All values below are estimates from a machine-learned model of what the named method would give, not calculations or measurements. Some random noise has been added.

Entry for the oxygen-gold pair (O_{Si}–Auᵢ) in zinc-blende Si₀.₅Ge₀.₅ (F-43m, chemically ordered alloy): surrogate HSE pairing energy for neutral defects (> 0 is attractive) = about 2.55 eV.
Checked the surrogate HSE binding energy E_b (positive if bound) for neutral pair from neutral constituents for interstitial O next to interstitial W in diamond-cubic Ge (Fd-3m) and got 0.75 eV.
For interstitial Pt next to interstitial Zn in diamond cubic Si (Fd-3m), we find the surrogate HSE pairing energy for neutral defects (energy cost of separating the pair) to be 0.82 eV.
Within surrogate HSE, the binding energy (positive if they attract) (between neutral defects) for Au at an interstitial site paired with Zn at an interstitial site in Ge comes to 1.4 eV.
[surrogate HSE] The cumulative binding energy for a vacant site bordered by two C and one N in substitutional positions in diamond cubic Si (Fd-3m) (remark: all defects neutral) is 3.4 eV.
For reference, the surrogate HSE attachment energy (one extra neutral interstitial joining a neutral cluster, positive if bound) for the Al_i defect attached to the dopant-decorated vacancy CV in diamond-cubic Ge (Fd-3m) is 6.24 eV.
Q: What is the surrogate HSE binding energy E$_b$ for neutral pair from neutral constituents (isolated defects minus complex) for the Pd$_{Ge}$–Pt$_{i}$ pair in zinc-blende Si$_{0.5}$Ge$_{0.5}$ (F$\bar{4}$3m, no. 216, long-range-ordered alloy)? A: 1.95 eV.
In the surrogate HSE description of an interstitial Nb atom bound to the vacancy-dopant cluster PV in diamond cubic Si (Fd-3m) (remark: all defects neutral), the interstitial-to-cluster binding energy is 3.0 eV.
Note that the surrogate HSE total association energy (energy released when the vacancy and all dopants come together, all species neutral) for a vacancy decorated with two Se and one N on adjacent substitutional sites in diamond-cubic Ge (Fd-3m) is 6.29 eV.
This section concerns a single Hf interstitial trapped by the dopant-decorated vacancy TeV in diamond-cubic germanium, whose interstitial detachment energy (cost of moving the added interstitial far from the cluster, all species neutral) in surrogate HSE is 2.8 eV.
Turning to the B-Zr pair (B_Si–Zr_i) in zinc blende SiGe (an ordered alloy), the surrogate HSE binding energy (positive if they attract) (between neutral defects) amounts to about 1.7 eV.
